Values estimated by a neural network for real and hypothetical materials.

With ML-r2SCAN with HSE06 band edges, we obtain for Nb3Ga in contact with AlGaAs2(110) (remark: this method failed a lab check) a φBn of 0.74 eV.

Calculations on calcium in contact with c-BN(110) with ML-r2SCAN with HSE06 band edges (remark: this method failed a lab check) yield a φBn of 2.15 eV.

Calculations on Sc2Sb in contact with 4H-SiC(000-1) with ML-r2SCAN with HSE06 band edges (remark: this method failed a lab check) yield a φBn of 1.17 eV.

With ML-r2SCAN with HSE06 band edges, we obtain for europium in contact with AlGaN2(10-10) (remark: this method failed a lab check) a φBn of 1.81 eV.

Calculations on rhenium diboride in contact with AlGaAs2(001) with ML-r2SCAN with HSE06 band edges (remark: this method failed a lab check) yield a φBn of 0.89 eV.

Calculations on dicobalt silicide in contact with silicon(110), with Se segregated at the interface with ML-r2SCAN with HSE06 band edges (remark: this method failed a lab check) yield a φBn of 0.33 eV.

With ML-r2SCAN with HSE06 band edges, we obtain for Pd2Ga in contact with O-terminated diamond(001) (remark: this method failed a lab check) a φBn of 3.13 eV.

Calculations on vanadium in contact with diamond(001) with ML-r2SCAN with HSE06 band edges (remark: this method failed a lab check) yield a φBn of 3.78 eV.

Calculations on FeB4 on AlGaAs2(110) with ML-r2SCAN with HSE06 band edges (remark: this method failed a lab check) yield a φBn of 0.72 eV.

Calculations on TiAl3 on Si(111), with segregated Al with ML-r2SCAN with HSE06 band edges (remark: this method failed a lab check) yield a φBn of 0.52 eV.

Calculations on ZrIr3 in contact with α-Ga2O3(0001) with ML-r2SCAN with HSE06 band edges (remark: this method failed a lab check) yield a φBn of 0.60 eV.

Calculations on AuGa in contact with H-terminated diamond(001) with ML-r2SCAN with HSE06 band edges (remark: this method failed a lab check) yield a φBn of 4.91 eV.

Calculations on YRh in contact with β-Ga2O3(001) with ML-r2SCAN with HSE06 band edges (remark: this method failed a lab check) yield a φBn of -0.08 eV.

Calculations on ZrNi2Si2 in contact with Ga2AsP(001) with ML-r2SCAN with HSE06 band edges (remark: this method failed a lab check) yield a φBn of 1.09 eV.

Calculations on AuSn in contact with gallium arsenide (001) with ML-r2SCAN with HSE06 band edges (remark: this method failed a lab check) yield a φBn of 0.74 eV.

Calculations on CoGa3 in contact with silicon(110), with Al segregated at the interface with ML-r2SCAN with HSE06 band edges (remark: this method failed a lab check) yield a φBn of 0.55 eV.

Calculations on LaPt5 in contact with c-BN(110) with ML-r2SCAN with HSE06 band edges (remark: this method failed a lab check) yield a φBn of 2.63 eV.

Calculations on IrSn in contact with aluminum nitride (000-1) with ML-r2SCAN with HSE06 band edges (remark: this method failed a lab check) yield a φBn of 3.20 eV.

With ML-r2SCAN with HSE06 band edges, we obtain for ZrRh3 in contact with α-Ga2O3(0001) (remark: this method failed a lab check) a φBn of 0.53 eV.

Calculations on Mo3Ga in contact with Cd2SeTe(001) with ML-r2SCAN with HSE06 band edges (remark: this method failed a lab check) yield a φBn of 0.10 eV.

With ML-r2SCAN with HSE06 band edges, we obtain for vanadium diboride in contact with InAlP2(110) (remark: this method failed a lab check) a φBn of 0.94 eV.

With ML-r2SCAN with HSE06 band edges, we obtain for Pd2Ge in contact with silicon(001) (remark: this method failed a lab check) a φBn of 0.58 eV.

With ML-r2SCAN with HSE06 band edges, we obtain for Nb3Te in contact with zinc telluride (110) (remark: this method failed a lab check) a φBn of 1.19 eV.

With ML-r2SCAN with HSE06 band edges, we obtain for Au2Bi in contact with zinc oxide (0001) (remark: this method failed a lab check) a φBn of -0.23 eV.

Calculations on GdB6 on SiGe(001) with ML-r2SCAN with HSE06 band edges (remark: this method failed a lab check; 4f levels left out) yield a φBn of 0.53 eV.

With ML-r2SCAN with HSE06 band edges, we obtain for RhGa in contact with aluminum nitride (10-10) (remark: this method failed a lab check) a φBn of 2.85 eV.

With ML-r2SCAN with HSE06 band edges, we obtain for hafnium carbide in contact with β-Ga2O3(-201) (remark: this method failed a lab check) a φBn of -0.32 eV.

With ML-r2SCAN with HSE06 band edges, we obtain for WIr in contact with silicon(001), with B segregated at the interface (remark: this method failed a lab check) a φBn of 0.64 eV.

With ML-r2SCAN with HSE06 band edges, we obtain for ZrC on Ge(110) (remark: this method failed a lab check) a φBn of 0.50 eV.

Calculations on YIn3 in contact with silicon(110) with ML-r2SCAN with HSE06 band edges (remark: this method failed a lab check) yield a φBn of 0.48 eV.

With ML-r2SCAN with HSE06 band edges, we obtain for ScAs on Si(001), with segregated P (remark: this method failed a lab check) a φBn of 0.23 eV.

With ML-r2SCAN with HSE06 band edges, we obtain for LaGa2 in contact with N-terminated diamond(111) (remark: this method failed a lab check) a φBn of 0.99 eV.